According to ML-r2SCANh, Mg$_{28}$Cd$_2$ZnCoO$_{32}$ [I4/mmm] has an E$_{form}$ of -2.8 eV per atom.